Estimates for ideal, clean interfaces

P63/mmc TiSe(10-10) on Immm CsS(011) was studied in ML-r²SCAN+rVV10 (remark: this method failed a lab check: work of separation), where its W_sep equals 0.23 J/m2. Within ML-r²SCAN+rVV10, orthorhombic YGe3(001) on a rhombohedral Ti8C5(0001) substrate is found to have a W_sep of 3.44 J/m2. Within ML-r²SCAN+rVV10, CuZn(110) on Y2O3(110) (bixbyite type) (remark: this method failed a lab check: a work of adhesion's change between two substrates) is found to have a W_sep of 1.07 J/m2. Within ML-r²SCAN+rVV10, Ir(111) on LiTaO3(11−20) (lithium niobate structure) (remark: this method failed a lab check: a work of adhesion's change between two substrates) is found to have a W_sep of 1.37 J/m2. Within ML-r²SCAN+rVV10, cubic SrPd2(100) on a Heusler Co2MnGe(100) substrate is found to have a W_sep of 3.28 J/m2. Within ML-r²SCAN+rVV10, Cmcm CrB(111) on P63mc GaN(10-10) (remark: this method failed a lab check: work of separation) is found to have a W_sep of 2.29 J/m2. I41md NbAs(001) on Cmcm DyCl3(001) was studied in ML-r²SCAN+rVV10 (remark: this method failed a lab check: work of separation), where its W_sep equals 1.11 J/m2. Within ML-r²SCAN+rVV10, tetragonal CoPt(101) on a cubic BaO(100) substrate (remark: this method failed a lab check: work of separation) is found to have a W_sep of 0.89 J/m2. cubic Pd13Te3(111) on a fcc Au(111) substrate was studied in ML-r²SCAN+rVV10, where its W_sep equals 2.5 J/m2. Within ML-r²SCAN+rVV10, Cmcm SrSn(010) on P-3c1 Mg4Nb2O9(0001) (remark: this method failed a lab check: work of separation) is found to have a W_sep of 1.23 J/m2. MAX-phase Ti2GaN(0001) on a tetragonal NbAs(101) substrate was studied in ML-r²SCAN+rVV10, where its W_sep equals 3.91 J/m2. Within ML-r²SCAN+rVV10, cubic VH2(111) on a pyrite-type PdAs2(111) substrate is found to have a W_sep of 1.67 J/m2. Within ML-r²SCAN+rVV10, scheelite CaWO4(001) on a rhombohedral GeSb2Te4(0001) substrate is found to have a W_sep of 0.26 J/m2. Within ML-r²SCAN+rVV10, cubic RuAl(100) on an anti-ThCr2Si2-type Gd2BiO2(103) substrate is found to have a W_sep of 2.84 J/m2. cubic SrMg(100) on a C49 ZrSi2(010) substrate was studied in ML-r²SCAN+rVV10, where its W_sep equals 2.28 J/m2. bcc Na(110) on an orthorhombic GdAlO3(100) substrate was studied in ML-r²SCAN+rVV10 (remark: this method failed a lab check: work of separation), where its W_sep equals 0.53 J/m2. Within ML-r²SCAN+rVV10, cubic PdCu3(111) on a cubic K2Pt(111) substrate (remark: this method failed a lab check: work of separation) is found to have a W_sep of 1.45 J/m2. tetragonal Hf5Te4(110) on a trigonal PtSe2(0001) substrate was studied in ML-r²SCAN+rVV10, where its W_sep equals 0.74 J/m2. Within ML-r²SCAN+rVV10, chalcopyrite MgGeP2(110) on a cubic Mg2Ge(110) substrate is found to have a W_sep of 1.27 J/m2. perovskite CaSnO3(100) on a spinel MgSc2S4(110) substrate was studied in ML-r²SCAN+rVV10, where its W_sep equals 1.12 J/m2. Within ML-r²SCAN+rVV10, P63/mmc Co(0001) on Cmc21 Al4CO4(110) (remark: this method failed a lab check: work of separation) is found to have a W_sep of 0.86 J/m2. Within ML-r²SCAN+rVV10, Im-3m W(110) on P63/mmc Lu(10-10) is found to have a W_sep of 3.91 J/m2. Fm-3m Co2MnSi(111) on Pm-3n V3Sn(110) was studied in ML-r²SCAN+rVV10, where its W_sep equals 5.54 J/m2. tetragonal W5Si3(100) on a tetragonal HfH2(112) substrate was studied in ML-r²SCAN+rVV10, where its W_sep equals 2.43 J/m2.